Surrogate-model predictions

α-quartz GeO2 in P3121, C on Ge's site next to a vacancy of Ge
functional: ML-DFT-HSE06
remark: shallow levels aren't counted
transition level below conduction band (+1/0): 4.12 eV

monoclinic HfO2 in P21/c, C interstitial adjacent to Hf-site Nb
functional: ML-DFT-HSE06
binding energy (positive if they attract) (Fermi level at mid-gap): 0.3 eV

theta-Al2O3, O-site Si adjacent to Al-site Fe
functional: ML-DFT-HSE06
binding energy (positive if they attract) (Fe_Al(0) + Si_O(0) → Fe_Al–Si_O(0)): 1.25 eV

2H-MoS2 in P63/mmc, K interstitial adjacent to S-site F
functional: ML-predicted DFT-HSE06
remark: shallow levels aren't counted
transition level above valence band (+2/+1): 0.11 eV

Cu2O in Pn-3m, O-site Cl adjacent to O-site Cl
functional: ML-estimated DFT-HSE06
binding energy (positive if they attract) (Cl_O(-1) + Cl_O(-1) → Cl_O–Cl_O(-2)): -0.42 eV

4H-SiC in P63mc, O on C's site next to interstitial Cu
functional: estimated DFT-HSE06
remark: shallow levels aren't counted
transition level above valence band (+1/0): 2.73 eV

Y2O3 in Ia-3, I diffusing interstitially, bixbyite, singly positive
functional: ML-DFT-r2SCAN
migration barrier: 1.24 eV

cubic BAs in F-43m, W on B's site next to interstitial vanadium (V, which isn't a vacancy)
functional: ML-estimated DFT-HSE06
remark: shallow levels aren't counted
transition level above valence band (+1/0): 1.07 eV

α-GaN, H interstitial adjacent to the Cu interstitial
functional: ML-predicted DFT-HSE06
binding energy (positive if they attract) (between neutral defects): 2.01 eV

wurtzite AlN, Cl interstitial adjacent to N-site As
functional: surrogate DFT-HSE06
binding energy (positive if they attract) (As_N(+1) + Cl_i(+1) → As_N–Cl_i(+2)): 0.22 eV

rutile TiO2, F interstitial adjacent to Ti-site Si
functional: ML-estimated DFT-HSE06
binding energy (positive if they attract) (Si_Ti(0) + F_i(-1) → Si_Ti–F_i(-1)): 0.1 eV

ZnTe in F-43m, vacancy-mediated F diffusion on the Te sublattice, zinc-blende, singly positive
functional: ML-estimated DFT-r2SCAN
migration barrier: 1.96 eV